compound, method, valence offset (film less substrate) [eV]
"Fm-3m AgBr(100) on Pm-3m BaSnO3(110), fit 3", ML-r2SCAN+rVV10 with HSE06 band edges, 1.48
film of KZnF₃ (100) (Pm3̄m) on MoO₃ (100) (Pnma), ML-r2SCAN+rVV10 with HSE06 band edges, 1.43
"film of SrBi₂O₄ (100) (C2/m) on SiO₂ (100) (P4₁2₁2), fit 2", ML-r2SCAN+rVV10 with HSE06 band edges, 2.17
I-42d AgAlSe2(101) on C2/c YNbO4(010), ML-r2SCAN+rVV10 with HSE06 band edges, 3.15
P-3m1 MgI2(0001) on P63/mmc AgCoO2(0001), ML-r2SCAN+rVV10 with HSE06 band edges, -2.46
"film of GeTe (112̄0) (R3m) on MgV₂O₆ (001) (C2/m), fit 2", ML-r2SCAN+rVV10 with HSE06 band edges, 3.21
Fm-3m ScN(100) on Pnna GeAsSe(001), ML-r2SCAN+rVV10 with HSE06 band edges, 1.54
"C2/m Ga2O3(100) on P63/mmc MoSe2(0001), fit 2", ML-r2SCAN+rVV10 with HSE06 band edges, -2.62
film of YF₃ (010) (Pnma) on Sr₃V₂O₈ (011̄2) (R3̄m), ML-r2SCAN+rVV10 with HSE06 band edges, -2.84
R-3c InF3(0001) on P63mc InN(0001)A, ML-r2SCAN+rVV10 with HSE06 band edges, -4.16
film of SrNb₂O₆ (010) (P2₁/c) on La₂O₂S (0001) (P3̄m1), ML-r2SCAN+rVV10 with HSE06 band edges, -1.43
film of LiOH (001) (P4/nmm) on BN (110) (F4̄3m), ML-r2SCAN+rVV10 with HSE06 band edges, 1.21
"film of BaTiSi₃O₉ (0001) (P6̄c2) on BaSnO₃ (110) (Pm3̄m), fit 3", ML-r2SCAN+rVV10 with HSE06 band edges, -0.07
film of BiGaO₃ (100) (Pcca) on Ga₂O₃ (100) (C2/m), ML-r2SCAN+rVV10 with HSE06 band edges, 0.99
film of NaBr (100) (Fm3̄m) on Si₃N₄ (101̄0) (P31c), ML-r2SCAN+rVV10 with HSE06 band edges, -0.58
"film of GaF₃ (0001) (R3̄c) on Cr₂O₃ (0001) (R3̄c), fit 2", ML-r2SCAN+rVV10 with HSE06 band edges, -4.19